Estimates for ideal, clean interfaces

{"formula": "NiBr2(0001) [R-3m]/AlInN2(010) [Pmc21] [wurtzite (10-10)] interface", "xc": "surrogate r2SCAN+rVV10", "ideal work of separation [J/m2]": 0.41}
{"formula": "Pt(100) [Fm-3m]/ScVO4(110) [I41/amd] interface", "xc": "surrogate r2SCAN+rVV10", "remark": "this method failed a lab check: work of separation", "ideal work of separation [J/m2]": 1.02}